| compound | symmetry | theory | G [GPa] |
|---|---|---|---|
| H₂Si₂C₂O | P1, no. 1 | ML-r²SCAN | 41 |
| Mn₂LaBa₂O₇ | I4mm, no. 107 | ML-r2SCAN+U | 74 |
| Ta₄B₃ | R3̄m, no. 166 | ML-r²SCAN | 183 |
| NaInBrO4 | Cc | ML-r2SCAN+rVV10 | 22 |
| Y3CoAl3Ge2 | P-62m | ML-r²SCAN | 73 |
| Ni6SiAs | Cmcm | ML-r²SCAN | 73 |
| PdSrBa | P3m1, no. 156 | ML-r2SCAN+rVV10 | 7 |
| SrVO₂ | R3̄m, no. 166 | ML-r2SCAN+rVV10 | 81 |